Estimates, from a fitted model

For each compound: ML-estimated enthalpy of formation [eV/atom]; ML-estimated shear modulus [GPa]; ML-estimated highest optical mode frequency [cm⁻¹]; ML-estimated Debye temperature [K]
Cd₂Sn: -0.01 16 109 180
YbB: -0.47 45 531 280
Rb₄RuO₄: -1.48 14 652 210
Rb₂SnBr₄: -1.50 6.3 138 130
I4/mmm Cd₁₂Mo: 0.06 22 172 180
Na₀.₀₈Zr₀.₉₂H₁.₉₆: -0.56 31 1427 390
Sr₃Ho₂O₆: -3.46 57 598 380
KCl0.9Br0.1: -2.25 9 162 220